Surrogate-model predictions

Compound, Theory, Remark, Work of interfacial separation [J/m²]
P4/mbm Hf3Ge2(100) on Fm-3m Ar(100), estimated r2SCAN+rVV10, this method failed a lab check: work of separation, 0.2
Pm-3m LaCd(110) on P63/mmc MoS2(0001), estimated r2SCAN+rVV10, this method failed a lab check: work of separation, 1.2
CaBr2(100)/SrO(100) junction, estimated r2SCAN+rVV10, -, 0.2
TbZn(100)/BaHI(001) junction, estimated r2SCAN+rVV10, this method failed a lab check: work of separation, 0.6